## MgGa2SnN4 (space group P-421c)
ML-r²SCAN results
m_h: 1.16 m_0

## tetragonal H7LaMg2 (space group #92)
ML-r²SCAN results
m_h: 1.25 m_0

## orthorhombic CaLiPaS4 (space group #74)
ML-r2SCAN+rVV10 results
m_h: 1.61 m_0

## orthorhombic Cs2F3O3Tc (space group #36)
ML-r2SCAN+rVV10 results
m_h: 24.9 m_0

## monoclinic CsGeS4Sm (space group #8)
ML-r2SCAN+rVV10 results
m_h: 1.26 m_0

## hexagonal O5PoRa2 (space group #181)
ML-r²SCAN results
m_h: 5.2 m_0

## orthorhombic AuI3Rb4 (space group #65)
ML-r2SCAN, without spin-orbit coupling, averaged at 300 K, over all directions results
mean hole effective mass m_h*: 5.0 m_0

## rhombohedral Ba2HfO6Pu (space group #148)
ML-r²SCAN results
m_h: 5.7 m_0

## monoclinic Br2ClCs2CuI (space group #10)
ML-r2SCAN+rVV10 results
m_h: 1.51 m_0

## Ca5Si2Te2 (space group Cmce)
ML-r2SCAN+rVV10 results
m_h: 0.91 m_0

## triclinic Ca3O13Sr2V3 (space group #1)
ML-r2SCAN+rVV10 results
m_h: 12.3 m_0

## monoclinic Cs2O3W (space group #10)
ML-r2SCAN+U results
m_h: 4.2 m_0

## monoclinic Al4P6S18 (space group #14)
ML-r2SCAN+rVV10 results
m_h: 1.57 m_0

## triclinic Cr2Li3MnO6 (space group #2)
ML-r2SCAN+U results
m_h: 6.7 m_0

## K2UPuAs4 (space group P212121)
ML-r²SCAN results
m_h: 1.91 m_0

## tetragonal Cs2NiSe16 (space group #133)
ML-r2SCAN+rVV10 results
m_h: 2.49 m_0

## tetragonal KLi2RbTe2 (space group #99)
ML-r2SCAN+rVV10 results
m_h: 1.05 m_0

## rhombohedral As2S3 (space group #166)
ML-r2SCAN+rVV10 results
m_h: 0.56 m_0

## monoclinic KO3P (space group #14)
ML-HSE06 with spin-orbit coupling where it matters, averaged at 300 K, over all directions results
avg. m_h* at the HSE06 level: 16.7 m_0

## monoclinic Al6Co4IrO48P12Ti (space group #15)
ML-r2SCAN+U results
m_h: 16.4 m_0

## monoclinic H2Rb2Se2Zn (space group #15)
ML-r2SCAN+rVV10 results
m_h: 2.63 m_0

## ZnTi3O7 (space group R3)
ML-r²SCAN results
m_h: 3.8 m_0

## Rb6CdBr8 (space group Fm-3m)
ML-r2SCAN+rVV10 results
m_h: 10.1 m_0

## orthorhombic Ni2O4Pt (space group #65)
ML-r2SCAN+U results
m_h: 1.84 m_0